Crystal & Space group & System & Functional & Remark & Result \\
\hline
GaN covered by a-Si0.7Nb0.3O1.84N0.2 & - & - & ML-r²SCAN with hybrid band edges & a learned potential made the glass; this method failed a lab check & conduction band offset (Si0.7Nb0.3O1.84N0.2 relative to GaN) 1.76 eV \\
AlN(000-1)/NbCrN interface & - & - & ML-r²SCAN with HSE06 band edges & this method failed a lab check & n-type Schottky barrier 2.45 eV \\
tetragonal Ru3Nb2Zr & P4/mmm & - & ML-r²SCAN & - & ħω_p 4.49 eV \\
Mg10In3Ga10Pt2 & P4/mbm & - & ML-r²SCAN & - & bulk elastic modulus 63 GPa \\
Hg0.125Zn0.75Mg0.125S/AlAs heterojunction, (001) orientation, at the in-plane lattice constant of GaAs & - & - & ML-HSE06 + SOC & this method failed a lab check & conduction-band offset (AlAs minus Hg0.125Zn0.75Mg0.125S) 0.35 eV \\
monoclinic Ba6Te3Se2S & C2/m & - & ML-r²SCAN+rVV10 & without LO-TO splitting & highest phonon wavenumber at q = 0 (without LO–TO splitting) 164 cm^-1 \\
ZnS0.375Te0.625/In0.1875Al0.8125As on GaAs(001) & - & - & ML-HSE06 + SOC & this method failed a lab check & conduction-band offset (In0.1875Al0.8125As minus ZnS0.375Te0.625) -0.16 eV \\
orthorhombic NbMg2N3 & Imm2 & - & ML-DD-r²SCANH with spin-orbit coupling & - & predicted bandgap energy 2.11 eV \\
Sr2SmCu2NbO8 & C2 & neutral O vacancy, O-rich & ML-r²SCAN & - & defect formation enthalpy ΔH_f 2.65 eV \\
orthorhombic PtNa2O2 & Immm & - & ML-r²SCAN & - & direction-averaged phonon thermal conductivity of the isotopically pure crystal at 300 K from the Boltzmann transport equation with r2SCAN 20.1 W/mK \\
NpZn3P3 & P63/mmc & (10-10) surface & ML-r²SCAN & - & surface energy σ 0.76 J m-2 \\
amorphous Co54Hf46 oxide & - & - & ML-r²SCAN+rVV10 & a learned potential made the glass & elastic modulus (E) 125 GPa \\
amorphous Si1O1.22N0.52 on 3C-SiC & - & - & ML-r²SCAN with hybrid band edges & a learned potential made the glass; this method failed a lab check & conduction band offset (Si1O1.22N0.52 relative to 3C-SiC) 3.42 eV \\
Si1−xGex (x = 0.125)/Ge heterojunction, (110) orientation, at the in-plane lattice constant of Ge & - & - & ML-HSE06 + SOC & this method failed a lab check & valence-band offset (Si0.875Ge0.125 minus Ge) -0.50 eV \\
trigonal LiMg2Al2H7Ru2 & P3 & - & ML-HSE06 & - & predicted bandgap energy 1.87 eV \\
a-La-Nb-Zr-O (cation ratio La:Nb:Zr = 51:34:15) & - & - & ML-r²SCAN+rVV10 & a learned potential made the glass & elastic modulus (E) 85 GPa \\
hexagonal WS2 & P63/mmc & substitutional Cu impurity at the W site (Cu_W) & an ML model of the study of a defect (r²SCAN+rVV10, against HSE06's band edges) & further charges may be stable & E_f(defect) at E_F = (E_V + E_C)/2 for the most favorable chemical potentials 3.05 eV \\
NiF2(100) [P42/mnm] on a TiW(110) [Fd-3m] [bcc (110)] substrate & - & - & ML-r²SCAN+rVV10 & this method failed a lab check & ideal work of separation (W_sep) 2.71 J m-2 \\
Cs4AgI3 & Im-3m & - & ML-r²SCAN & - & low-frequency dielectric constant 6.9 \\
a-Zr21.8Al8.4Hf4Y2.2O56N7.6 & - & - & ML-r²SCAN+rVV10 & a learned potential made the glass & formation energy per atom -3.33 eV per atom \\
ZrPdRhGaBi & P4/nmm & - & ML-r²SCAN & - & ΔH_f -0.60 eV per atom \\
tetragonal ordered MgGe0.5Si0.5P2 & I-4 & Si vacancy (V_Si) & ML-r²SCAN with HSE06 band edges & further charges may be stable & charge-state transition level (+/0) referenced to the VBM 0.64 eV \\
amorphous germanium-silicon-sulfur (23 at.% Ge, 11 at.% Si and 66 at.% S) & - & - & ML-r²SCAN+D3 & a learned potential made the glass & predicted bandgap energy with band tails omitted 2.43 eV \\
monoclinic Ca2OSe (001) & C2/m & - & ML-r²SCAN+rVV10 & - & valence band maximum below the vacuum level 4.60 eV \\
Dy2RhAl4Si2 & I4/mmm & (112) surface & ML-r²SCAN & - & surface energy σ 1.36 J m-2 \\
orthorhombic V9Si4NiAs3 & Cmmm & - & ML-r²SCAN & - & predicted bandgap energy 0.00 eV \\
AlN(10-10)/Zr3Ir interface & - & - & ML-r²SCAN with HSE06 band edges & this method failed a lab check & n-type Schottky barrier 2.57 eV \\
AlAs1−xPx (x = 0.5)/AlxGa1−xP (x = 0.25) heterojunction, (001) orientation, at the in-plane lattice constant of GaAs & - & - & ML-HSE06 + SOC & this method failed a lab check & valence-band offset (AlAs0.5P0.5 minus Al0.25Ga0.75P) -0.30 eV \\
orthorhombic CdAl8Sr2S15 & Pca21 & - & ML-r²SCAN & - & bulk elastic modulus 37.0 GPa \\
amorphous germanium-arsenic-antimony-selenium (10 at.% Ge, 10 at.% As, 15 at.% Sb and 65 at.% Se) & - & - & ML-HSE06 & a learned potential made the glass & predicted bandgap energy with band tails omitted 2.13 eV \\
YTiN2 & P63/mmc & (11-28) surface & ML-r²SCAN & - & WF 2.87 eV \\
monoclinic CoCaN3 (001) & C2/m & - & ML-r²SCAN & - & valence band maximum below the vacuum level 3.71 eV \\